ML-r2SCAN+rVV10 on a learned potential's paths predicts that migration of the sulfur vacancy in RhPt5S12 (C2/m) (path: the easiest) has an activation barrier for hopping of 1.83 eV.